Estimates, from a fitted model

Columns: ML-estimated total thermal conductivity [W/(m K)]; ML-estimated heat of formation [eV/atom]; ML-estimated atomic volume Ω [Å³ per atom]
BaMg5As4 = 3.5 -0.93 24.6
Ba2Ge0.35Si0.65 = 0.52 -0.46 38.5
Rb4SiS4 = 0.65 -1.40 31.2
Rb3AsS4 = 0.9 -1.05 31.2
K3Ca2O4 = 2.6 -2.18 18.36
cubic Zr0.81Ti0.19CoSb (space group F-43m) = 12 -0.76 18.30
Sr0.7Ca0.3ClF = 1.6 -3.57 18.95
SnP7Cu3 = 3.3 -0.16 17.91
V2O(SO4)2 = 5.0 -1.91 11.69
AgSbSO = 0.60 -0.68 18.44
Cd0.91Zn0.09Te = 2.7 -0.51 32.8
trigonal La6NiGe2Te14 (space group P3) = 0.71 -1.24 31.1
CuAl1.3Sn0.7S4 = 1.5 -0.89 18.94
B3S4 = 9 -0.46 19.07
Na2Sb4Mo4O19 = 1.5 -1.84 14.31
Ga0.9B0.1Te = 3.5 -0.43 29.3